Compound	Space group	Case	Method	Result
monoclinic Zn₄V₂O₉	P2₁	neutral vacant O site, O-rich limit	ML-r2SCAN	formation energy E_f 3.98 eV
cubic double perovskite Sr₂CaWO₆	-	(110) surface plane, from the bulk band edges	ML-r2SCAN	IP 5.86 eV
orthorhombic La₂Pd₂Co₃B₄	Fmmm	-	ML-r2SCAN	G-modulus 84 GPa
cubic SrPd₃O₄	Pm3̄n	-	ML-r2SCAN	formation enthalpy -1.30 eV per atom